All values below are estimates from a machine-learned model of what the named method would give, not calculations or measurements. Some random noise has been added.

With the estimated HSE06 functional, the attachment energy (one extra neutral interstitial joining a neutral cluster, positive if bound) for chlorine at an interstitial site bound to a complex of one vacancy and two Se on adjoining lattice sites in Ge works out to about 3.05 eV.
If estimated HSE06 is used for Al on La's site next to Sr on La's site in hexagonal La2O3 (P-3m1), the resulting E$_{bind}$ (neutral defects, > 0 is attractive) is about 0.70 eV.
If you need the work of separation (relaxed, with the impurity staying on whichever surface gives the lower energy) for TiN(001) on MoB(112) (α-MoB type) with manganese at 7.8 atoms per nm² between them (remark: this method has passed no lab check, and failed one on pairs that react), estimated r2SCAN+rVV10 gives about 3.6 J m-2.
Evaluating the complex binding energy for neutral pair from neutral constituents (isolated defects minus complex) for Te on As's site next to interstitial Pt in zinc-blende GaAs (F-43m) with estimated HSE06 gives 0.06 eV.
For single-layer MoSe₂ containing substitutional antimony on the Se site and an adsorbed lithium atom as nearest neighbours, the association energy (energy released on pairing, with all species neutral) expected from estimated HSE06 is about 1.5 eV.
The estimated HSE06 data give the association energy (isolated defects minus complex) for neutral pair from neutral constituents for a S interstitial defect paired with a Nb interstitial defect (S_i–Nb_i) in 3C-SiC (F-43m, No. 216) as about 2.8 eV.
With the estimated HSE06 functional, the complex binding energy for neutral pair from neutral constituents (positive = bound) for the Fe_i–Ni_i pair in α-quartz GeO2 (P3121) works out to 1.0 eV.
The estimated HSE06 value of the interstitial trapping energy for the defect in diamond-cubic Ge (#227) made by adding the lithium interstitial to a vacancy decorated with two C on adjacent substitutional sites (remark: all defects neutral) is 2.46 eV.
Within estimated HSE06, the pairing energy for neutral pair from neutral constituents (positive = bound) for the complex formed by substitutional S on the O site and substitutional Ag on the Si site in alpha-quartz SiO2 (P3221) comes to 1.65 eV.
The interfacial dopant segregation energy that estimated r²SCAN assigns to the Ni_i defect at the plane of contact between Hf₂Au (relaxed from COD 1510176) and Si(110) (remark: an idealized interface) is -1.66 eV.
Turning to a single vanadium interstitial at the interface between WIr and SiGe(001) (remark: an idealized interface), the estimated r²SCAN segregation energy amounts to -2.3 eV.
The estimated HSE06 data give the binding energy of the complex for neutral defects (energy released on pairing) for the Zn–H complex (Zn_i–H_i) in Ge as about 1.2 eV.
With the estimated HSE06 functional, the E_bind for neutral defects (positive = bound) for the sulfur–gold complex (Sᵢ–Au_Si) in 3C-SiC works out to about 3.3 eV.
Note that the estimated r²SCAN segregation energy (minimum dopant energy over interface sites minus its energy within the semiconductor) for an interface between YSn₃ and Ge(001) containing interstitial sodium (remark: an idealized interface) is -1.90 eV.
Note on Cu incorporated on the Si sublattice neighboring an interstitial O atom in zinc-blende SiGe (F-43m, No. 216, alloy with ordered site occupancy): binding energy (positive if they attract) (between neutral defects) with estimated HSE06 is about 0.4 eV.
Applied to a film of Tl(0001) on Al-terminated AlB₂(0001) (aluminium diboride type) with 11.5 atoms/nm² of carbon at the interface (remark: this method has passed no lab check, and failed one on pairs that react), estimated r2SCAN+rVV10 gives the film-substrate work of separation (including relaxation, with the impurity remaining on the surface where it is more stable) as about 0.85 J m-2.
Evaluating the relaxed film-substrate work of separation for Tl(0001)/SiO₂(001) (α-cristobalite structure) with fluorine at a coverage of 0.83 ML between film and substrate (remark: this method failed a lab check: a work of adhesion's change between two substrates) with estimated r2SCAN+rVV10 gives 1.95 J m-2.
The table lists the estimated r2SCAN+rVV10 relaxed work of separation (cost per unit area of detaching the film, with the impurity on the more favourable face) for the interface between Tl(0001) and Ga₂O₃(100) (β-gallia structure) containing 8.5 atoms of magnesium per square nanometre (remark: this method failed a lab check: a work of adhesion's change between two substrates) as 1.0 J m-2.
